Machine-learning estimates, not calculations

When tetragonal TiGa3(112) on an orthorhombic BiGaO3(010) substrate is calculated with estimated r2SCAN+rVV10 (remark: this method failed a lab check: work of separation), the work of separation is 0.57 J/m2.
We ran estimated r2SCAN+rVV10 on tetragonal Cu2CdSiTe4(001) on a tetragonal TlSe(211) substrate and found that its work of separation is 0.47 J/m2.
When Fd-3m Ge(111) on P2/c GdTaO4(010) is calculated with estimated r2SCAN+rVV10, the work of separation is 0.71 J/m2.
We ran estimated r2SCAN+rVV10 on hexagonal Re(0001) on a tetragonal CaHCl(001) substrate (remark: this method failed a lab check: work of separation) and found that its work of separation is 0.35 J/m2.
When cubic PrMg2(111) on a cubic TiC(100) substrate is calculated with estimated r2SCAN+rVV10, the work of separation is 2.12 J/m2.
We ran estimated r2SCAN+rVV10 on cubic Nb(100) on a hexagonal Be(0001) substrate and found that its work of separation is 3.53 J/m2.
We ran estimated r2SCAN+rVV10 on cubic Ca3BiN(110) on a cubic ThO2(110) substrate and found that its work of separation is 1.57 J/m2.
When cubic LuIr2(110) on an orthorhombic BaZnF4(010) substrate is calculated with estimated r2SCAN+rVV10 (remark: this method failed a lab check: work of separation), the work of separation is 1.15 J/m2.